Estimates for ideal, clean interfaces

YVO4 (110)/Sr (111) interface / surrogate r²SCAN+rVV10 (remark: this method failed a lab check: a work of adhesion's change between two substrates) / work of separation: 1.2 J/m²